formula	space group	functional	refractive index (RI)
Pd<sub>2</sub>SnNiSrO<sub>3</sub>	No. 15	ML-HSE	2.9
ordered K<sub>0.5</sub>Rb<sub>0.5</sub>Sr<sub>2</sub>SiO<sub>4</sub>F	No. 140	ML-r²SCAN, of the electrons alone, at long wavelengths	1.7
magnesium iridium fluoride MgIrF<sub>6</sub>	No. 148	ML-r²SCAN	1.64
ScYSi<sub>2</sub>O<sub>7</sub>	No. 5	ML-r²SCAN, of the electrons alone, at long wavelengths	1.8
RbCO<sub>2</sub>F	No. 11	ML-r²SCAN	1.44
GaCsHP<sub>3</sub>O<sub>10</sub>	No. 13	ML-r²SCAN	1.57
ErK<sub>3</sub>Si<sub>2</sub>O<sub>7</sub>	No. 193	ML-HSE	1.60
C<sub>3</sub>H<sub>5</sub>N<sub>5</sub>	No. 14	ML-r²SCAN and r²SCAN+rVV10	1.7
rubidium zinc oxide Rb<sub>2</sub>ZnO<sub>2</sub>	No. 72	ML-r²SCAN	1.8
Ge<sub>3</sub>P<sub>2</sub>Se<sub>2</sub>S<sub>2</sub>O<sub>8</sub>	No. 15	ML-HSE	1.9
MnPt3O6	Cmmm	ML-r²SCAN+U and PBEsol+U	3.6
Rb3TaSe4	Pnma	ML-r²SCAN and r²SCAN+rVV10	2.0